Q: What does ML-r²SCAN give for the (001) CdSnP2 surface (space group I-42d) (from the bulk band edges)?
A: The valence band maximum below the vacuum level is 5.4 eV.

Task: estimate the ML-r²SCAN result for the (11-21) CaB2O6 surface (space group P-31m) (from the bulk band edges).
Answer: valence band maximum below the vacuum level 7.0 eV

Q: What does ML-r2SCAN+rVV10 give for the (01-111) Y2Te3 surface (space group R-3m) (from the bulk band edges)?
A: The valence band maximum below the vacuum level is 5.4 eV.

Task: estimate the ML-HSE result for the (001) NaPrS2 surface (space group P4/mmm) (from the bulk band edges) (remark: 4f levels left out).
Answer: valence band maximum below the vacuum level 5.1 eV

Task: estimate the ML-r²SCAN result for the (101) Ga2SbP surface (space group I-42d) (from the bulk band edges).
Answer: valence band maximum below the vacuum level 4.7 eV

Q: What does ML-HSE give for the (100) Ag3TaO4 surface (space group P-43m) (from the bulk band edges)?
A: The valence band maximum below the vacuum level is 6.2 eV.

Q: What does ML-HSE give for the (100) In2Te2S surface (space group Imm2) (from the bulk band edges)?
A: The valence band maximum below the vacuum level is 6.3 eV.

Task: estimate the ML-HSE result for the (010) NiMnSc2O6 surface (space group P2_1/c) (from the bulk band edges).
Answer: valence band maximum below the vacuum level 7.0 eV

Q: What does ML-HSE give for the (0001) ZrNBr surface (space group R-3m) (from the bulk band edges)?
A: The valence band maximum below the vacuum level is 6.7 eV.

Q: What does ML-r2SCAN+rVV10 give for the (02-1) Mg2AlHg4Se4S3 surface (space group P-1) (from the bulk band edges)?
A: The valence band maximum below the vacuum level is 5.7 eV.

Q: What does ML-r²SCAN give for the (11-20) AgTi2(AsO4)3 surface (space group R-3c) (from the bulk band edges)?
A: The valence band maximum below the vacuum level is 8.6 eV.

Q: What does ML-HSE give for the (210) Pb2CuWO6 surface (space group Fm-3m) (from the bulk band edges)?
A: The valence band maximum below the vacuum level is 6.5 eV.

Q: What does ML-HSE give for the (0001) Na2ZrI6 surface (space group P-31m) (from the bulk band edges)?
A: The valence band maximum below the vacuum level is 7.0 eV.

Q: What does ML-HSE give for the (10-11) K4MgBr6 surface (space group R-3c) (from the bulk band edges)?
A: The valence band maximum below the vacuum level is 6.7 eV.

Task: estimate the ML-r²SCAN result for the (131) MgTa2O6 surface (space group Pbcn) (from the bulk band edges).
Answer: valence band maximum below the vacuum level 8.0 eV

Q: What does ML-HSE give for the (01-18) surface of RbMgH3 (space group R-3m) (from the bulk band edges)?
A: The valence band maximum below the vacuum level is 5.2 eV.

Q: What does ML-r²SCAN give for the (100) SrCaSn surface (space group Pnma) (from the bulk band edges)?
A: The valence band maximum below the vacuum level is 2.3 eV.

Task: estimate the ML-HSE result for the (100) Mg2PbO4 surface (space group Fd-3m) (from the bulk band edges).
Answer: valence band maximum below the vacuum level 8.1 eV

Task: estimate the ML-HSE result for the (01-1) surface of Na2Ni(SeO4)2·2H2O (space group P-1) (from the bulk band edges).
Answer: valence band maximum below the vacuum level 8.1 eV

Q: What does ML-r2SCAN+rVV10 give for the (001) K2Ga2Se3 surface (space group C2) (from the bulk band edges)?
A: The valence band maximum below the vacuum level is 4.1 eV.

Q: What does ML-HSE give for the (100) surface of ZnS2 (space group Pa-3) (from the bulk band edges)?
A: The valence band maximum below the vacuum level is 5.6 eV.

Task: estimate the ML-HSE result for the (001) MnRhZr2Te2 surface (space group P-4m2) (from the bulk band edges).
Answer: valence band maximum below the vacuum level 4.0 eV

Task: estimate the ML-HSE result for the (1-20) Ca5Sc6Bi4O20 surface (space group P-1) (from the bulk band edges).
Answer: valence band maximum below the vacuum level 5.5 eV

Task: estimate the ML-HSE result for the (010) surface of GeMoO4 (space group P2/c) (from the bulk band edges).
Answer: valence band maximum below the vacuum level 6.7 eV

Task: estimate the ML-HSE result for the (-132) Y12Si5S28 surface (space group P1) (from the bulk band edges).
Answer: valence band maximum below the vacuum level 6.4 eV

Task: estimate the ML-HSE result for the (100) surface of SrSO3 (space group Pnma) (from the bulk band edges).
Answer: valence band maximum below the vacuum level 6.8 eV

Task: estimate the ML-r²SCAN result for the (001) Li4Sr3Si2N6 surface (space group C2/m) (from the bulk band edges).
Answer: valence band maximum below the vacuum level 2.1 eV

Q: What does ML-HSE give for the (01-12) surface of Ba3Mn2O8 (space group R-3m) (from the bulk band edges)?
A: The valence band maximum below the vacuum level is 5.8 eV.

Q: What does ML-HSE give for the (100) SrCuPoF surface (space group P4/nmm) (from the bulk band edges)?
A: The valence band maximum below the vacuum level is 3.7 eV.

Q: What does ML-HSE give for the (101) surface of Mn3Se2S (space group P2) (from the bulk band edges)?
A: The valence band maximum below the vacuum level is 6.4 eV.

Task: estimate the ML-HSE result for the (001) Co2V2O5(SiO3)2 surface (space group P2_1/m) (from the bulk band edges).
Answer: valence band maximum below the vacuum level 7.8 eV

Q: What does ML-r2SCAN+rVV10 give for the (101) AgZn2InS4 surface (space group I-42m) (from the bulk band edges)?
A: The valence band maximum below the vacuum level is 6.1 eV.